Throughout this document, values are a machine-learned model's estimates of what the named functional would produce, not calculations or measurements. Some random noise has been added.

In the case of the nearest-neighbour configuration of Ag at a site normally held by Ge and the Nb interstitial in SiGe (F-43m), the binding energy (neutral pair relative to its separate neutral parts, positive if bound) from ML-predicted HSE06 is about 2.0 eV.
Question: For HfO2(110) (polar orthorhombic hafnia structure) covered first with C at a coverage of 0.40 ML and then with Cd(0001) (remark: this method failed a lab check: a work of adhesion's change between two substrates), what is the interfacial work of separation (both surfaces relaxed, impurity retained by the one that binds it more strongly) in ML-predicted r2SCAN+rVV10? Answer: 1.0 J/m2.
In ML-predicted HSE06, the pair stabilization energy (energy saved by combining two neutral defects into a neutral complex) associated with the P-on-Ge substitution adjacent to a single Se atom replacing Ge in SiGe is 0.5 eV.
At the ML-predicted r2SCAN level, the interface segregation energy (referenced to the dopant inside the semiconductor, negative if the best interface site attracts it) for an interstitial Ag atom at an interface site in the CoSi2/Ge(110) stack (remark: an idealized interface) is -0.97 eV.
The predicted dopant segregation energy (positive if the dopant prefers the semiconductor interior to every interface site) for Mo at an interstitial site at the plane of contact between Zr2Si (relaxed from COD 2310931) and Si(111) (remark: an idealized interface), using ML-predicted r2SCAN, is about -2.2 eV.
Checked the ML-predicted r2SCAN work of separation after relaxation for ReO3(110) (rhenium trioxide structure) covered first with C at 0.62 monolayer coverage and then with Ir(001) (remark: not checked against measurements) and got 1.09 J/m2.
Modelling an interface holding O at 3/4 monolayer coverage between Ni(111) and ZrO2(001) (tetragonal zirconia structure) (remark: not checked against measurements) with ML-predicted r2SCAN, one finds that the relaxed work of adhesion is 0.6 J/m².
Checked the ML-predicted r2SCAN+rVV10 relaxed separation energy per unit area for Fe(110) on Co2Si-type Ni2Si(210) with H at a coverage of 0.45 ML trapped beneath the film (remark: this method has passed no lab check, and failed one on pairs that react) and got 3.2 J/m².
Note on As substituting for Si placed at the NbGe2 (CrSi2 type)-on-Si(001) interface (remark: an idealized interface): interfacial dopant segregation energy with ML-predicted r2SCAN is -0.5 eV.
We consider a single O vacancy paired with Mn on the Ga sublattice at nearest-neighbour distance in Ga2O3 (C2/m), for which the ML-predicted HSE06 complex binding energy (sum of the two neutral formation energies minus that of the neutral pair) is -0.39 eV.
This section concerns an extra Fe atom between lattice sites next to substitutional La on the Ge site in Ge (Fd-3m), whose binding energy (energy released when two neutral defects form a neutral pair) in ML-predicted HSE06 is 2.1 eV.
Question: For a single Au interstitial placed at the Nb3Pt (relaxed from COD 1538015)-on-Si(110) interface (remark: an idealized interface), what is the interface segregation energy (lowest-energy interface site minus semiconductor bulk site) in ML-predicted r2SCAN? Answer: about -2.4 eV.
